Estimated by a model fitted to DFT

When Ag(001) deposited on Ti-terminated 312 MAX-type Ti3SiC2(0001) is calculated with estimated r²SCAN+rVV10 (remark: this method has passed no lab check, and failed one on pairs that react), the ideal work of separation (W_sep) is 3.29 J/m2.

When Pnma NiSi(001) on P63/mmc Hf2S(0001) is calculated with estimated r²SCAN+rVV10, the separation work is 4.56 J/m2.

We ran estimated r²SCAN+rVV10 on LiPd(0001)/Al4C3(0001) (remark: this method failed a lab check: work of separation) and found that its separation work is 1.63 J/m2.

We ran estimated r²SCAN+rVV10 on P4mm PbTiO3(100) on I-42m Cu2CdSnTe4(001) and found that its separation work is 0.56 J/m2.

We ran estimated r²SCAN+rVV10 on Ibam Ti6Ge5(010) on P-3m1 HfS2(0001) (remark: this method failed a lab check: work of separation) and found that its separation work is 0.75 J/m2.

We ran estimated r²SCAN+rVV10 on YP(100)/GaAs(100) (remark: this method failed a lab check: work of separation) and found that its separation work is 1.25 J/m2.

When Be(0001) on ReB2(11−20) (rhenium diboride structure) is calculated with estimated r²SCAN+rVV10 (remark: this method has passed no lab check, and failed one on pairs that react), the ideal work of separation (W_sep) is 4.33 J/m2.

When Ir(110)/CaZrO3(001) is calculated with estimated r²SCAN+rVV10 (remark: this method failed a lab check: work of separation), the separation work is 2.07 J/m2.

We ran estimated r²SCAN+rVV10 on F-43m AlP(110) on Pnma K2SO4(001) and found that its separation work is 0.52 J/m2.

We ran estimated r²SCAN+rVV10 on rhombohedral MoS2(0001)/ErAuSn(110) and found that its separation work is 1.07 J/m2.

When YbIn(111)/V5Si3(101) is calculated with estimated r²SCAN+rVV10, the separation work is 2.89 J/m2.

When Fm-3m Co2MnSi(211) on Fd-3m Si(111) is calculated with estimated r²SCAN+rVV10 (remark: this method failed a lab check: work of separation), the separation work is 3.23 J/m2.

When Pt2Si(100)/WSi2(001) is calculated with estimated r²SCAN+rVV10, the separation work is 3.06 J/m2.

When I4/mmm Mn2Au(001) on P63mc CdSe(11-20) is calculated with estimated r²SCAN+rVV10 (remark: this method failed a lab check: work of separation), the separation work is 1.42 J/m2.

We ran estimated r²SCAN+rVV10 on Hf(0001) deposited on fluorite-type CoSi2(110) (remark: this method has passed no lab check, and failed one on pairs that react) and found that its ideal work of separation (W_sep) is 4.47 J/m2.

We ran estimated r²SCAN+rVV10 on MoC(10-10)/IrO2(110) and found that its separation work is 2.7 J/m2.